Estimated by a model fitted to DFT

At the estimated r2SCAN level, Sn(i) in the +1 charge state in ZnS (space group F-43m) (zinc-blende) shows a kinetic barrier to long-range diffusion of 0.78 eV.
According to ML-predicted r2SCAN, the +1 state of As substituting O and migrating via a O vacancy in tetragonal ZrO2 has a migration barrier of 2.05 eV.
At the ML-r2SCAN level, interstitial Pd atoms carrying total charge +2 in Si2N2O (space group Cmc21) (orthorhombic) shows an activation energy for migration of 0.54 eV.
At the surrogate r2SCAN level, vacancy-mediated Mo diffusion in C (space group Fd-3m) (diamond-cubic, on C's site, paired with a vacancy of C, charge 0) shows a migration energy of 8.89 eV.
At the estimated r²SCAN level, vanadium diffusing interstitially in β-Ga₂O₃ (space group C2/m) (+4 charge state) shows a migration barrier of 0.94 eV.
At the ML-estimated r2SCAN level, Y_Sc bound to a nearest-neighbour Sc vacancy in charge state -3 in Sc2O3 (space group Ia-3) (bixbyite) shows a migration barrier of 2.76 eV.
At the surrogate r2SCAN level, the 0 state of the interstitial Co atom in Ge (diamond-cubic) shows an energy barrier for diffusion (excluding formation) of 0.15 eV.
At the ML-r2SCAN level, diffusing Mn interstitials, q = +1 in zinc-blende CdTe shows a migration barrier of 0.51 eV.
According to estimated HSE06, Cu migration by the interstitial mechanism in WSe2 (space group P63/mmc) (bulk 2H, charge +1) has a rate-limiting migration barrier of 0.68 eV.
At the ML-predicted r2SCAN level, tin migration by the interstitial mechanism in Cu2O (space group Pn-3m) (cuprite, charge 0) shows a migration barrier of 0.47 eV.
At the estimated r2SCAN level, Pd_int in the +2 charge state in SnO (space group P4/nmm) (tetragonal) shows a long-range migration barrier of 0.92 eV.
According to surrogate r2SCAN, vacancy-mediated Pd_N (V_N partner) in TaN (WC-type) has a diffusion barrier of 4.76 eV.
At the ML-r2SCAN level, P_i with charge +1 in TiO2 (anatase) shows a migration barrier of 1.52 eV.
At the ML-estimated r2SCAN level, C_O bound to a nearest-neighbour O vacancy with charge -2 in GeO2 (α-quartz) shows a diffusion barrier of 3.4 eV.
At the surrogate r2SCAN level, Fe_int^0 in HfO2 (polar orthorhombic) shows a hopping barrier for long-range diffusion of 1.57 eV.
At the estimated r2SCAN level, Sn atom at an interstitial site in charge state +4 in InGaAs2 (ordered zinc-blende) shows a long-range migration barrier of 1.4 eV.
At the ML-estimated r2SCAN level, the In_Ta–V_Ta complex in bcc Ta shows a migration energy of 0.95 eV.
At the ML-predicted r2SCAN level, vacancy-mediated N_Mo (V_Mo partner) in Mo (space group Im-3m) (bcc) shows a diffusion barrier of 1.53 eV.
According to ML-HSE06, Ge migration by the vacancy mechanism in MgO (space group Fm-3m) (rock-salt, on Mg's site, paired with a vacancy of Mg, charge 0) has a migration barrier of 2.58 eV.
According to ML-r2SCAN, interstitial selenium diffusion in CaF2 (space group Fm-3m) (fluorite-type, charge -2) has an activation energy for migration of 1.01 eV.
At the surrogate r2SCAN level, P migration by the interstitial mechanism in WS2 (space group P63/mmc) (bulk 2H, charge +1) shows a migration enthalpy of 1.17 eV.
According to surrogate r2SCAN, Nb substituting Si and migrating via a Si vacancy in C54 TiSi2 has a migration barrier of 1.62 eV.
At the ML-r2SCAN level, interstitial palladium diffusion in Y2O3 (space group Ia-3) (bixbyite, charge +1) shows a migration enthalpy of 0.78 eV.
According to surrogate HSE06, Fe(i), q = +1 in Al2O3 (space group R-3c) (corundum) has a migration barrier of 2.67 eV.